Estimates, from a fitted model

ML-estimated volume modulus [GPa]:
Ta3Ti2SiC4 | 242
As8Rh11 | 177
zirconium scandium oxide (Zr0.93Sc0.07O1.9174) | 185
Nb-Pd compound Nb2Pd7 | 207
TcO3Br | 13.3
lanthanum gadolinium nickel antimonide (La1.99Gd0.01Ni1.67Sb) | 66
europium nickel arsenide (Eu2NiAs2) | 54
MgAgBi3Cl3F27 | 15.5
CdSO3 | 52
Ba1.01Sn0.9898Ti0.0202Fe0.01Ge0.98O5 | 100
cerium lithium arsenide (CeLiAs) | 57
cobalt copper niobium oxide (Co0.8Cu0.2Nb2O6) | 174
NaTiSi2S6 | 33.0
Bi2TeBr (C2/m, #12) | 36.1
BaSbRh | 64
LiNdSi2O6 | 103
Ag2Hg2Te2.95W0.05O12 | 97
B3Co3Ga2O12 | 189
yttrium aluminum copper germanide (Y3Al3CuGe2) | 82
chromium gallium carbide (Cr2Ga2C) | 135
erbium osmium antimonide (ErOs4Sb12) | 112
BH10S2N4O8 | 21.3
sodium lithium zinc oxide (NaLiZnO2) (P21/c, #14) | 75
ErMoI3NCl3 | 16.4
Fe2Te | 62
lanthanum calcium manganese sulfide (La0.7Ca0.3MnS3) | 69
NH4As4O6Cl | 25.0
SmMnPd3 | 117
Na2Hg2S3 | 25.1
rubidium tungsten iodide (Rb2WI6) | 12.6
zinc cadmium tin arsenide (Zn6Cd3Sn3As10) | 60
Sr2Ca2As2C4S17 | 29.6